1. BeVO3 (space group P4bm): ML-r²SCAN+U+rVV10 modulus of rigidity 96 GPa
2. amorphous Te14S86: ML-r²SCAN+rVV10 (remark: a learned potential made the glass) mass per unit volume 2.66 g/cm3
3. orthorhombic dicalcium stannide: ML-r2SCAN formation energy per atom -0.77 eV atom⁻¹
4. trigonal MgCd₃TeSe₃ (space group P3m1): ML-HSE06 estimated band gap 1.33 eV
5. RuAl (100) (Pm-3m)/YNiSb (110) (F-43m) interface: ML-r²SCAN+rVV10 with HSE06 band edges (remark: this method failed a lab check) E_c − E_F at the interface 0.23 eV
6. triclinic Cs₄Na₃LiH₈O₈ (space group P-1): ML-r2SCAN CBM effective mass 0.46 m₀
7. R-3 In6WO12(0001) on P63/mmc Ta2GaC(0001): ML-r²SCAN+rVV10 (remark: this method failed a lab check) W_sep 3.44 J/m2
8. Ru₅Si₃ (100) (Pbam)/SrS (100) (Fm-3m) interface: ML-r²SCAN+rVV10 (remark: this method failed a lab check) W_sep 1.56 J/m2
9. Ge₂Sb₂Te₅ (0001) (P-3m1)/PrSF (001) (P4/nmm) interface: ML-r²SCAN+rVV10 (remark: this method failed a lab check) W_sep 0.32 J/m2
10. orthorhombic CaLaPd₂Al₄ (space group Amm2): ML-r2SCAN estimated band gap 0.00 eV
11. Co4Ni3Pt (space group P-6m2), (10-10) surface: ML-r2SCAN γ_surf 2.15 J/m2
12. Rb2SrMnBr4Cl2 (space group I41/a): ML-r2SCAN isotropic average of the lattice thermal conductivity tensor at room temperature without isotopic disorder (phonon Boltzmann equation, r2SCAN meta-GGA) 0.35 W/m·K
13. Mo(110) on LaGaO3(010) (orthorhombic perovskite structure): ML-r²SCAN+rVV10 (remark: this method failed a lab check) W_sep 2.96 J/m2
14. NiAl (110) on top of rock salt-type MgO (001): ML-r²SCAN+rVV10 (remark: this method failed a lab check) W_sep 0.69 J/m2
15. YPO4 (space group Immm): ML-r2SCAN (remark: without LO-TO splitting) ω_max(Γ) 1118 cm^-1
16. (1 1 0)-oriented triclinic Ba₆Ir₂Au surface (space group P1): ML-RPBE energy of adsorption of HCOO (GGA-RPBE) -2.94 eV